Estimated by a model fitted to DFT

formula & symmetry & case & method & result \\
\hline
wurtzite ZnO & P63mc & Mg on Zn's site next to Mn on Zn's site & estimated HSE06 & binding energy (positive if they attract) (between neutral defects) 0.02 eV \\
wurtzite GaN & - & complex of Fe substituting for Ga and a Ga self-interstitial & ML-HSE06 & binding energy (positive if they attract) (Fe_Ga(-1) + Ga_i(+1) → Fe_Ga–Ga_i(0)) 1.95 eV \\
quartz (SiO$_2$) & P3$_2$21 & complex of Cd substituting for Si and Zr substituting for Si & ML-HSE06 & binding energy (positive if they attract) (between neutral defects) 0.88 eV \\
monoclinic ZrO$_2$ & - & complex of B substituting for Zr and C substituting for Zr & surrogate HSE06 & binding energy (positive if they attract) (B_Zr(+1) + C_Zr(+1) → B_Zr–C_Zr(+2)) 1.42 eV \\
monoclinic HfO$_2$ & P2$_1$/c & complex of Co in an interstitial position and N in an interstitial position & ML-HSE06 & binding energy (positive if they attract) (Co_i(0) + N_i(-3) → Co_i–N_i(-3)) 0.57 eV \\
bixbyite In$_2$O$_3$ & - & complex of P substituting for O and Ti substituting for In & surrogate HSE06 & binding energy (positive if they attract) (Fermi level at the host's own trapped hole's level) -0.78 eV \\
4H-SiC & P6$_3$mc & complex of Al substituting for Si and Sr substituting for C & surrogate HSE06 & binding energy (positive if they attract) (Fermi level at the valence band's top) 2.15 eV \\
C & Fd-3m & Sc on C's site next to Sc on C's site & ML-estimated HSE06 & binding energy (positive if they attract) (Sc_C(-1) + Sc_C(-1) → Sc_C–Sc_C(-2)) -1.1 eV \\
diamond cubic Si & - & complex of substitutional Ag and substitutional Sb & estimated HSE06 & binding energy (positive if they attract) (Ag_Si(-1) + Sb_Si(+1) → Ag_Si–Sb_Si(0)) 0.76 eV \\
beta-Si$_3$N$_4$ & P6$_3$/m & complex of Ge substituting for Si and Ta substituting for Si & ML-predicted HSE06 & binding energy (positive if they attract) (Ge_Si(-2) + Ta_Si(0) → Ge_Si–Ta_Si(-2)) 1.02 eV \\
h-BN & P63/mmc & Lu on B's site next to interstitial C & ML-HSE06 & binding energy (positive if they attract) (Lu_B(0) + C_i(-1) → Lu_B–C_i(-1)) 1.68 eV \\
theta-Al$_2$O$_3$ & - & complex of Mg substituting for Al and Li in an interstitial position & ML-HSE06 & binding energy (positive if they attract) (Mg_Al(-1) + Li_i(+1) → Mg_Al–Li_i(0)) 0.75 eV \\
hafnon (HfSiO$_4$) & - & complex of Al substituting for Si and Fe substituting for Hf & estimated HSE06 & binding energy (positive if they attract) (Al_Si(-1) + Fe_Hf(-2) → Al_Si–Fe_Hf(-3)) -0.66 eV \\
CaF$_2$ & Fm$\bar{3}$m & complex of Li substituting for Ca and a F self-interstitial & surrogate HSE06 & binding energy (positive if they attract) (Li_Ca(-1) + F_i(0) → Li_Ca–F_i(-1)) 0.55 eV \\
zinc blende GaAs & F$\bar{4}$3m & complex of a Ga antisite on the As site and Mg substituting for Ga & ML-HSE06 & binding energy (positive if they attract) (Ga_As(+1) + Mg_Ga(-1) → Ga_As–Mg_Ga(0)) 0.71 eV \\
wurtzite AlN & - & complex of Be substituting for Al and C substituting for Al & estimated HSE06 & binding energy (positive if they attract) (Be_Al(-1) + C_Al(+1) → Be_Al–C_Al(0)) 0.83 eV \\